Note: every value here is a machine-learned estimate of the named method's result; none was calculated or measured. Some random noise has been added.

When Hf(0001) on FeSi-type CoSi(001) with 3.1 F atoms per square nanometre between them (remark: not checked against measurements) is treated with ML-estimated r2SCAN, the impurity-modified work of separation is 2.55 J/m².
If ML-estimated r2SCAN+rVV10 is used for an interface holding O at a coverage of 0.38 ML between Cu(111) and YB6(111) (calcium hexaboride structure) (remark: this method has passed no lab check, and failed one on pairs that react), the resulting relaxed interfacial work of separation is 0.6 J/m².
The ML-estimated r2SCAN number for the work of separation (relaxed separated slabs minus the joined interface, per unit area, with the impurity on its preferred side) of TiAl(101) in contact with ZrO2(210) (polar orthorhombic hafnia structure) across an interface containing a sheet density of 1.1e15 H atoms per cm² (remark: not checked against measurements) is 0.8 J/m².
For the nearest-neighbour configuration of Cr at a site normally held by Ge and substitutional F on the Si site in SiGe, we find the ML-estimated HSE06 neutral-pair binding energy (positive when the pair is more stable than its separate neutral parts) to be 2.2 eV.
In the ML-estimated r2SCAN+rVV10 description of an interface holding 11.9 atoms/nm² of O between Ir(111) and quartz-type GeO2(0001) (remark: this method failed a lab check: a work of adhesion's change between two substrates), the relaxed work of adhesion is about 0.4 J/m².
Here the interfacial segregation energy (energy at the preferred interface site, taking the semiconductor interior as zero) for the LaCu2/Si(111) interface with Sn substituting for Si (remark: an idealized interface) is given by ML-estimated r2SCAN as about -0.4 eV.
Modelling interstitial vanadium next to W at an interstitial site in anatase TiO2 with ML-estimated HSE06, one finds that the pairing energy (isolated neutral defects minus neutral pair, positive if bound) is 0.4 eV.
Checked the ML-estimated r2SCAN+rVV10 work of separation for an interface holding Cl at a dose of 8.4e14 cm^-2 between TiN(001) and CaF2(110) (fluorite structure) (remark: this method failed a lab check: a work of adhesion's change between two substrates) and got 0.6 J/m2.
In this work, the dopant segregation energy for the amorphous Ti0.6Zn0.4O1.6/SiGe(001) heterointerface hosting a single Pd interstitial (remark: an idealized interface; a learned potential made the glass) at the ML-estimated r2SCAN level is -1.0 eV.
In this work, the relaxed film-substrate work of separation for the Ta(110)-on-bixbyite-type Sc2O3(110) interface carrying an amount of S equivalent to 0.56 ML (remark: this method failed a lab check: a work of adhesion's change between two substrates) at the ML-estimated r2SCAN+rVV10 level is about 0.6 J/m².
The best-site segregation energy that ML-estimated r2SCAN assigns to P occupying one Ge site at the Ge(110) face beneath a layer of Nb3Ge (A15) (remark: an idealized interface) is -2.3 eV.
At the ML-estimated HSE06 level, the binding energy (separated minus paired, all defects neutral) for the S_N substitutional defect and a single Se atom replacing N on neighbouring sites in β-Si3N4 is 0.7 eV.
